Machine-learning estimates, not calculations

Compound & Theory & Work of separation [J/m²] \\
\hline
orthorhombic Li$_2$PdO$_2$(001) covered by trigonal MgCl$_2$(0001) & surrogate r²SCAN+rVV10 & 0.2 \\
rhombohedral IrF$_3$(10-14) covered by cubic Cs$_2$SnCl$_6$(100) & surrogate r²SCAN+rVV10 & 0.8 \\